Approximate values: calculated results with some random noise added.

Q: What is the approximate r²SCAN+rVV10 with HSE06 band edges electron barrier from the lower sheet into the upper for the In2Se3-tet/ZnPS₃ vdW heterojunction? A: about -0.79 eV.
For the In₀.₀₆₂₅Al₀.₉₃₇₅As/AlAs₀.₁₈₇₅P₀.₈₁₂₅ heterojunction, (001) orientation, at the in-plane lattice constant of GaAs, we find the approximate HSE06+SOC electron barrier from the first layer into the second to be about -0.39 eV.
With approximate r²SCAN+rVV10 with HSE06 band edges, the hole barrier from the lower sheet into the upper for the cadmium chloride/tin diselenide vdW heterojunction (remark: this method failed a lab check: barrier for holes) is 2.3 eV.
For reference, the approximate DFT-r2SCAN binding energy (positive if they attract) (F_i(-1) + F_i(-1) → F_i–F_i(-2)) for interstitial F next to interstitial F in diamond-cubic Ge (Fd-3m) is about -0.12 eV.
[approximate r²SCAN with HSE06 band edges] The hole barrier for TiCo₂ deposited on 3C-SiC(001) (remark: this method failed its lab check) is about 1.70 eV.
System: the InAs₀.₁₂₅Sb₀.₈₇₅/In₀.₉₃₇₅Al₀.₀₆₂₅Sb heterojunction, (001) orientation, at the in-plane lattice constant of InSb (remark: a layer has next to no gap); functional: approximate HSE06+SOC; electron barrier from the first layer into the second: about 0.37 eV.
For a system consisting of a (101̄1) GB in Ru interstitially doped with C at positions 2 and 3, the approximate LDA (VASP, on a learned potential's structure, grain ang: 16, mesh ang: 48, relaxed ang: 10) segregation energy per defect is -0.4 eV.
For the aluminum-magnesium pair (Al(Ti)–Mg(Ti)) in antiferrodistortive O₃SrTi (remark: sensitive to the host's soft mode; the perfect host can distort, which the reference lacks), approximate DFT-r2SCAN gives the binding energy (positive if they attract) (Al_Ti(-1) + Mg_Ti(-2) → Al_Ti–Mg_Ti(-3)) as -0.14 eV.
Turning to Sn_Si at the a-Zr₀.₅₀Si₀.₅₀/Si contact (sample 2, plane 2, site 2, neighbours: 1 Zr, 4 Si), the approximate r²SCAN (VASP, relaxed) shift of the electron barrier amounts to about 0.06 eV.
Next is interstitial H at the Al₀.₅Ga₀.₅As/GaAs(001) interface (areal density 1.56 × 10¹⁴ cm⁻²), where approximate DFT-HSE06 puts the segregation energy (from the interior of Al0.5Ga0.5As) at 0.0 eV.
For Cl as an interstitial at the interface of Si0.5Ge0.5 on Ge(001) (1.55×10¹⁴ per cm²) (remark: the alloy is an ordered stand-in), we find the approximate DFT-r2SCAN segregation energy (from the interior of Si0.5Ge0.5) to be -0.01 eV.
